# Output of a DFT surrogate for real and hypothetical materials

orthorhombic CrAgGeAs₂Se₄S₂ (Cmcm, #63) was studied in ML-HSE06, where its electronic part of the relative permittivity (ε_el) equals 11.4. Mg on Hf's site in Mg16HfTi7O32 (C2) was studied in ML-r2SCAN with HSE06 band edges (remark: further charges may be stable), where its donor level (+/0) above E_v equals 1.04 eV. the NbS₂–ML MoSi₂N₄ interface was studied in ML-r2SCAN+rVV10 with HSE06 band edges (remark: this method failed a lab check), where its barrier height Φ_Bn equals 2.00 eV. Within ML-r2SCAN, rhombohedral Y₈C₃Te₄Ti (R3̄m, #166) is found to have a predicted VBM–CBM gap of 0.00 eV. Within ML-r2SCAN, tetragonal Zr₃RhZn₂ (P4/mmm, #123) is found to have a plasma energy of 3.21 eV. Within ML-HSE06 on a learned potential's paths, Al vacancy migration in orthorhombic Al₃SbO₇ (Cmcm, #63) (ion charge: 3, path: the easiest) is found to have a diffusion energy barrier of 1.68 eV. Within ML-r2SCAN+rVV10, NiAl(110) bonded to ε-TaN-type TaN(101̄1) (remark: this method failed a lab check) is found to have an ideal work of separation of 2.79 J/m2. Within ML-HSE06 + SOC, the GaAs/InₓAl₁₋ₓP (x = 0.3125) heterojunction grown on Al₀.₁₂₅Ga₀.₈₇₅P(001) (remark: this method failed a lab check) is found to have a valence band lineup (GaAs measured from In₀.₃₁₂₅Al₀.₆₈₇₅P) of 0.96 eV. NaPbVF6 (P-31c) was studied in ML-r2SCAN+U+rVV10, where its valence-band hole effective mass equals 10.4 m₀. Within ML-r2SCAN+rVV10, melt-quenched amorphous Si–Te–Se (10 at.% Si, 79 at.% Te and 11 at.% Se) (remark: a learned potential made the glass) is found to have a formation energy per atom of 0.05 eV per atom. Pnma PtSi(011) on Pmc21 InGaN2(100) [wurtzite (11-20)] was studied in ML-r2SCAN+rVV10 with HSE06 band edges (remark: this method failed a lab check), where its barrier height Φ_Bn equals -0.12 eV. Within ML-r2SCAN, MnRuO4 (I41md) is found to have an elastic shear modulus of 107 GPa. Within ML-r2SCAN+rVV10 with HSE06 band edges, orthorhombic Ca₂SiO₄(100) on a cubic InP(110) substrate is found to have a valence band lineup (Ca₂SiO₄ measured from InP) of -1.87 eV. A neutral Ti monovacancy (V_Ti) in tetragonal TiNi₈ (I4/mmm, #139) (Ti-rich) was studied in ML-r2SCAN, where its defect formation energy equals 4.02 eV. Within ML-r2SCAN+rVV10, the (112̄) face of monoclinic Rb₂Cu(CO₃)₂ (C2/m, #12) is found to have a surface energy σ of 0.33 J/m2. Within ML-r2SCAN, the (120) surface of LaSeI (Pmmn) is found to have a VBM depth below vacuum of 6.24 eV. trigonal KNa₃Li₄(O₂)₄ (P3̄m1, #164) was studied in ML-DD-r2SCANH with spin-orbit coupling, where its predicted VBM–CBM gap equals 6.25 eV. amorphous Sn58Ni30In12 oxide was studied in ML-r2SCAN (remark: a learned potential made the glass), where its static relative permittivity ε_r equals 14.6. The (104) face of tetragonal IrCu₃Al₄ (P4/mmm, #123) was studied in ML-RPBE, where its RPBE-calculated adsorption energy E_ads for OH equals -0.51 eV. Within ML-r2SCAN with HSE06 band edges, an As-on-Bi antisite (As_Bi) in orthorhombic BiAsO₄ (Pbcn, #60) (remark: further charges may be stable) is found to have a donor level (+/0) above E_v of 1.08 eV. Within ML-r2SCAN with HSE06 band edges, a LaOs₂ contact to Si(111), with segregated H (remark: this method failed a lab check) is found to have a barrier height Φ_Bn of 0.39 eV. Gd2Th2O7 (Cmc21) was studied in ML-r2SCAN and HSE06, where its ε_s equals 22.3. The (010) face of monoclinic LiLa₂Ta₃Tl₉IrO₁₈ (P2₁/c, #14) (from the bulk band edges) was studied in ML-HSE06, where its VBM depth below vacuum equals 4.44 eV. triclinic Cd₂NMo₂O₆Cl₂·5H₂O (P1̄, #2) was studied in ML-r2SCAN, where its electronic contribution to the dielectric constant from r2SCAN equals 3.01.